Surrogate-model predictions for possibly hypothetical materials (not first-principles results)

With ML-DFT-r2SCAN, we obtain for HfPt3 on 4H-SiC(0001) an interfacial energy per unit area (γ_int) of 1.45 J m-2. Calculations on the SnTe(100)/GaAs(111)B heterojunction, coincidence cell 2 with ML-r2SCAN+rVV10 with HSE06 band edges yield a valence band step from GaAs to SnTe of 0.34 eV. With an ML model of a dielectric-dependent hybrid + SOC, we obtain for NaNbO3/CaSnO3 on BaSn0.5Ge0.5O3(001) (remark: this method failed a lab check) a conduction band step from NaNbO3 to CaSnO3 of 0.78 eV. With ML-r2SCAN+rVV10, we obtain for Ti2MnNiGa2 (Pmn21, No. 31) a shear modulus of 74 GPa. With ML-DFT-HSE06, we obtain for K5RbO2S (R32, No. 155) a predicted band gap of 2.33 eV. Calculations on crystalline Ti3MoC4/ZrO2 with ML-DFT-r2SCAN (remark: a learned potential made the glass) yield a work per unit area to separate the interface without relaxation of 1.53 J m-2. With ML-r2SCAN+rVV10, we obtain for amorphous Hf0.12P0.51H0.37 (ρ = 1.920 g/cm³) (remark: a learned potential made the glass) a formation energy per atom of -0.23 eV atom⁻¹. With ML-r2SCAN+rVV10 with HSE06 band edges, we obtain for CuZn(110) in contact with Mg-terminated KMgF3(001) a barrier height ΦBn of 4.78 eV.